Estimates, from a fitted model

Columns: ML-estimated bulk modulus K [GPa]; ML-estimated atomic volume [Å³]; ML-estimated Debye θ [kelvin]
LiFeTi$_2$O$_6$: 161, 10.2, 604
BaCrS4: 32.9, 25, 222
Cs$_2$Fe$_3$Se$_{3.8}$Li$_{0.2}$: 23.5, 28, 171
NaCu3I3F4: 33.1, 19.8, 175
C$_{0.6}$B$_{0.4}$N: 59, 10.7, 660
GdCo: 65, 20, 233
Rb$_9$Tl$_2$Ni$_3$Cl$_{21}$: 16.8, 29, 161
P$_{0.1}$As$_{1.9}$Se$_3$: 18.9, 26, 177